At the ML-r2SCAN+rVV10 level, Mg3Sc2Te6 [P21/c] shows an effective mass of electrons of 0.93 m₀.

At the ML-r2SCAN+rVV10 level, C3Br4ZnFN3S [P21/c] shows an effective mass of electrons of 9.4 m₀.

At the ML-r2SCAN+U+rVV10 level, Na2WCl6 [C2/m, No. 12] shows an effective mass of electrons of 5.9 m₀.

At the ML-r²SCAN level, LiZnSCl [Fmmm, No. 69] shows an effective mass of electrons of 0.37 m₀.

At the ML-r2SCAN+rVV10 level, MgZn2Cl6 [Pmmn, No. 59] shows an effective mass of electrons of 0.46 m₀.

According to ML-r2SCAN+rVV10, C32H28F4CuBr6O2 [P-1, No. 2] has an effective mass of electrons of 19.8 m₀.

According to ML-r2SCAN+rVV10, CsKAuP [P21/m, No. 11] has an effective mass of electrons of 0.36 m₀.

At the ML-r2SCAN+rVV10 level, Na2CuBr4 [C2/m] shows an effective mass of electrons of 12.5 m₀.